# Output of a DFT surrogate for known or invented materials

| compound | method | interfacial energy [J/m^2] |
|---|---|---|
| vanadium/AlGaN$_2$ (0001) Schottky contact | ML-r²SCAN | -0.76 |
| dizirconium silicide/aluminum nitride (000$\bar{1}$) Schottky contact | ML-r²SCAN | 1.97 |
| PtSn on 6H-SiC(000-1) | ML-r²SCAN | 1.33 |
| indium bismuthide/cadmium sulfide (0001) Schottky contact | ML-r²SCAN | 0.15 |
| TiRh$_3$/silicon (111) Schottky contact, with interfacial In | ML-r²SCAN | -0.72 |
| W5Si3 on Si(110) | ML-r²SCAN | 1.42 |
| trimolybdenum silicide/3C-SiC (110) Schottky contact | ML-r²SCAN | 2.66 |
| yttrium arsenide/gallium nitride (000$\bar{1}$) Schottky contact | ML-r²SCAN | 1.55 |
| TaNi$_2$/AlGaSb$_2$ (110) Schottky contact | ML-r²SCAN | 0.74 |
| Ti$_3$Pd$_5$/cadmium selenide (10$\bar{1}$0) Schottky contact | ML-r²SCAN | 0.26 |
| NiBi$_2$/indium phosphide (110) Schottky contact | ML-r²SCAN | 0.48 |
| Yb3Ge5 on InP(110) | ML-r²SCAN | 0.14 |